{"formula": "Be7PoB4O12F4", "sg": "R-3c, #167", "xc": "ML-r²SCAN", "hole density of states mass [m_e]": 10}
{"formula": "LaPdCuZn", "sg": "F-43m, #216", "xc": "ML-r²SCAN", "Poisson ratio": 0.42}
{"formula": "ordered Li2Hf0.5Zr0.5O3", "sg": "R3m, #160", "xc": "ML-r²SCAN+rVV10", "elastic constant (C33) [GPa]": 168}
{"formula": "MnFeGeO4", "sg": "Pnma, #62", "xc": "ML-r²SCAN+U shifted to the HSE06 gap", "efficiency of an ideal solar cell 0.5 μm thick by direct absorption [%]": 4}
{"formula": "Y3Zn15Ni2Au3", "sg": "P1, #1", "xc": "ML-r²SCAN", "elastic constant (C13) [GPa]": 73}
{"formula": "GdAgSe2", "sg": "P63/mmc, #194", "xc": "ML-r²SCAN", "predicted gap slope with log volume [eV]": 1.9}
{"formula": "Fe2Si2IrRu3Pb6", "sg": "C2/m, #12", "xc": "ML-r²SCAN", "lowest plasma frequency [eV]": 1.8}
{"formula": "Na2S5(110) [Pnma]/Y2O3(110) [Ia-3] heterointerface", "xc": "ML-r²SCAN+rVV10 with HSE06 band edges", "conduction offset (film less substrate) [eV]": -1.7}
{"formula": "GdGa13Fe6Sn14Pt21", "sg": "R-3m, #166", "xc": "ML-r²SCAN", "cohesive energy [eV/atom]": 4.8}
{"formula": "NbCu6Ga5", "sg": "Immm", "xc": "ML-r²SCAN", "states at Fermi level [per eV per atom]": 0.29}
{"formula": "ZnSbSe", "sg": "Cm", "case": "at 300 K", "xc": "ML-r²SCAN+rVV10", "median speed (heat carriers) [km/s]": 1.8}
{"formula": "MnGeTiSe4", "sg": "Cm, #8", "case": "temp. 300 K", "xc": "ML-r²SCAN", "isochoric heat capacity [MJ/(m³ K)]": 1.8}
{"formula": "BaSrGeO4", "sg": "Pnma, #62", "xc": "ML-r²SCAN", "net moment [μB per atom]": 0.00}
{"formula": "Ba3Nb2ScO9", "sg": "P-3m1, #164", "xc": "ML-r²SCAN", "states at Fermi level with spin-orbit coupling [per eV per atom]": 0.22}
{"formula": "Ge4GaSi", "sg": "Pmc21", "xc": "ML-r²SCAN", "interband ε2 (1.5 eV)": 6}
{"formula": "HfH6CaN2O10Re2", "sg": "P-1, #2", "xc": "ML-r²SCAN+rVV10 shifted to the HSE06 gap", "onset of direct absorption at 1 per μm [eV]": 5.2}